Values estimated by a neural network (not first-principles results)

ML-r2SCAN+rVV10 run on monolayer TiS3 on Td-MoTe2 finished: unrelaxed W_sep = 0.32 J/m2
ML-r2SCAN+rVV10 run on monolayer Bi2Te3 on TaS2 finished: unrelaxed W_sep = 0.29 J/m2
ML-r2SCAN+rVV10 run on Cd(10-10)/1L-PtTe2 contact finished: unrelaxed W_sep = 0.52 J/m2
ML-r2SCAN+rVV10 run on monolayer WS2 on Sb(01-12) finished: unrelaxed W_sep = 0.35 J/m2